compound & functional & remark & valence band offset of SrGeO₃ with respect to Sr₀.₅Pb₀.₅TiO₃ [eV] \\
\hline
SrGeO₃/Sr₀.₅Pb₀.₅TiO₃ heterostructure, pseudomorphic on Ba₀.₅Ca₀.₅Zr₀.₅Hf₀.₅O₃(001) & an ML model of a dielectric-dependent hybrid + spin-orbit coupling & this method failed a lab check & -0.59 \\